Neural-network predictions for known or invented materials.

Calculations on Si0.9Ta0.1OxNy glass (N/(N+O) = 0.65) with ML-DFT (r2SCAN) (remark: a learned potential made the glass) yield a low-frequency dielectric constant of 8.
With ML-r²SCAN with HSE06 band edges, we obtain for Ti<sub>5</sub>Ge<sub>3</sub> in contact with c-BN(001) (remark: this method failed a lab check) an electron barrier height of 3.2 eV.
Calculations on In0.9375Ga0.0625As0.25P0.75/GaAs0.25Sb0.75 on Ge(110) with ML-HSE06 with spin–orbit coupling (remark: this method failed a lab check) yield a conduction band step from In<sub>0.9375</sub>Ga<sub>0.0625</sub>As<sub>0.25</sub>P<sub>0.75</sub> to GaAs<sub>0.25</sub>Sb<sub>0.75</sub> of 0.2 eV.
With ML-DFT (r2SCAN), we obtain for (Nd,La)O<sub>x</sub>-inserted amorphous SiO<sub>2</sub>/HfO<sub>2</sub> (inserted cations: 75% Nd, 25% La) (remark: a learned potential made the glass; this method failed a lab check; the HfO2 is largely crystalline) a ΔV<sub>T</sub> of -0.60 V.
Calculations on Hf(ThN<sub>2</sub>)<sub>2</sub> in Pbcn, No. 60 with ML-DFT (r2SCAN) yield an electronic part of the relative permittivity (ε<sub>el</sub>) of 9.
With ML-DFT (r2SCAN), we obtain for Zr(SeO<sub>3</sub>)<sub>2</sub> in P2<sub>1</sub>/c, No. 14 a shear elastic modulus of 21 GPa.
With ML-r²SCAN with HSE06 band edges, we obtain for lithium substituting for beryllium in BeTe in P6<sub>3</sub>mc, No. 186 (in the growth that favours it most) (remark: further charges may be stable) a defect formation enthalpy with the Fermi energy at midgap of -0.2 eV.
With ML-DFT (r2SCAN), we obtain for chlorine in aluminum at 450 K a segregation free energy at grain boundaries (ΔF<sub>seg</sub>) of -1.4 eV.
With ML-DFT (r2SCAN), we obtain for thallium in tantalum at 900 K a segregation free energy at grain boundaries (ΔF<sub>seg</sub>) of -0.5 eV.
With ML-r²SCAN+rVV10, we obtain for amorphous Ta-Ti-Pb-O (cation ratio Ta:Ti:Pb = 53:28:19) (remark: a learned potential made the glass) a mass density ρ<sub>m</sub> of 7.0 g/cm³.
With ML-DFT (r2SCAN), we obtain for La3Y3SbPO14 in Cc an ε(0) of 18.
Calculations on the ZnCdSe (Zn content 6.25%)/CdMgSe (Cd content 68.75%) heterojunction, coherently strained to (001)-oriented InP with ML-HSE06 with spin–orbit coupling (remark: this method failed a lab check) yield a conduction band step from Zn<sub>0.0625</sub>Cd<sub>0.9375</sub>Se to Cd<sub>0.6875</sub>Mg<sub>0.3125</sub>Se of 0.3 eV.